Learned estimates of DFT results

1. Mo(110) coating on trigonal boria-structured B<sub>2</sub>O<sub>3</sub>(01−11): ML-r2SCAN+rVV10 with HSE06 band edges barrier height Φ<sub>Bn</sub> 3.25 eV
2. Fe(110) coating on ZrO<sub>2</sub>(101) (tetragonal zirconia type): ML-r2SCAN+rVV10 with HSE06 band edges barrier height Φ<sub>Bn</sub> 1.64 eV